Surrogate-model predictions

crystal  theory  remark  work of separation [J/m²]
Pm-3m BaNbO3(100) on I-42d MgGeAs2(100)  surrogate r²SCAN+rVV10  this method failed a lab check: work of separation  1.65
tetragonal Cr<sub>5</sub>B<sub>3</sub> (001)/trigonal CaI<sub>2</sub> (0001) junction  surrogate r²SCAN+rVV10  this method failed a lab check: work of separation  0.28
hexagonal Ru (0001)/α-Ta (110) junction  surrogate r²SCAN+rVV10  -  5.83
trigonal IrGe<sub>4</sub> (10-11)/tetragonal NbP (101) junction  surrogate r²SCAN+rVV10  -  2.66
PbO (001) (litharge type) covered by Pb (111)  surrogate r²SCAN+rVV10  this method failed a lab check: a work of adhesion's change between two substrates  0.4
Fd-3m YPt2(100) on P6/mmm NbB2(0001)  surrogate r²SCAN+rVV10  -  4.36
monoclinic NbAs<sub>2</sub> (20-1)/face-centered cubic Au (100) junction  surrogate r²SCAN+rVV10  -  2.1
hexagonal Dy (10-11)/tetragonal MoO<sub>2</sub> (100) junction  surrogate r²SCAN+rVV10  -  4.14
orthorhombic Ni<sub>3</sub>B (010)/cubic NbO (100) junction  surrogate r²SCAN+rVV10  -  4.57
tetragonal BaTe<sub>3</sub> (100)/tetragonal Ba<sub>2</sub>ZnN<sub>2</sub> (101) junction  surrogate r²SCAN+rVV10  -  0.45
cubic HfB<sub>12</sub> (110)/rhombohedral LaAlO<sub>3</sub> (10-14) junction  surrogate r²SCAN+rVV10  this method failed a lab check: work of separation  2.68
Pm-3m HoTl(100) on Fm-3m Pt(111)  surrogate r²SCAN+rVV10  -  4.91
bct In (001)/tetragonal InBi (001) junction  surrogate r²SCAN+rVV10  -  0.59
Si<sub>2</sub>N<sub>2</sub>O (110) (sinoite type) covered by Ir (001)  surrogate r²SCAN+rVV10  this method failed its lab check  2.32
HfO<sub>2</sub> (010) [Pbca]/cubic Rb<sub>2</sub>SnCl<sub>6</sub> (100) junction  surrogate r²SCAN+rVV10  -  0.38
cubic RhSi (100)/tetragonal Hf<sub>2</sub>Si (001) junction  surrogate r²SCAN+rVV10  -  4.36